Estimated by a model fitted to DFT

crystal; space group; system; functional; remark; result
wurtzite BeO; -; copper-indium pair (Cu_i–In_Be); surrogate HSE06 hybrid DFT; -; complex binding energy for In_Be^{•} + Cu_i^{×} -> (In_Be–Cu_i)^{•} (positive if bound) 1.03 eV
2H-WSe2; -; carbon-silver pair (C_Se–Ag_W); ML-predicted HSE06 hybrid DFT; -; complex binding energy for Fermi level in the middle of the gap (positive if bound) 0.54 eV
cubic GaAs; -; interstitial vanadium atom complexed with a silicon substitutional on gallium; estimated HSE06 hybrid DFT; shallow levels aren't counted; (+3/+2) CTL above the VBM 0.05 eV
diamond cubic Si; Fd-3m; interstitial vanadium atom complexed with the silicon self-interstitial; ML-HSE06 hybrid DFT; -; complex binding energy for Si_i^{×} + vanadium_i^{•} -> (Si_i–vanadium_i)^{•} (positive if bound) 2.25 eV
sinoite (Si2N2O); -; sulfur-lanthanum pair (S_N–La_Si); surrogate HSE06 hybrid DFT; -; complex binding energy for neutral pair from neutral constituents (positive if bound) 5.13 eV
bixbyite In2O3; -; hydrogen-sulfur pair (H_i–S_O); ML-HSE06 hybrid DFT; -; complex binding energy for neutral pair from neutral constituents (positive if bound) 0.15 eV
alpha-SnO; P4/nmm; tellurium-arsenic pair (Te_O–As_O); estimated HSE06 hybrid DFT; shallow levels aren't counted; (+1/0) CTL above the VBM 0.21 eV
cubic diamond (C); -; lithium-chlorine pair (Li_i–Cl_C); estimated HSE06 hybrid DFT; -; complex binding energy for Cl_C^{×} + Li_i^{×} -> (Cl_C–Li_i)^{×} (positive if bound) 3.98 eV